Surrogate-model predictions for materials that may not exist (not simulated directly)

Formula; Symmetry; Theory; B0 [GPa]
MgSi2C2; P21; ML-r²SCAN; 148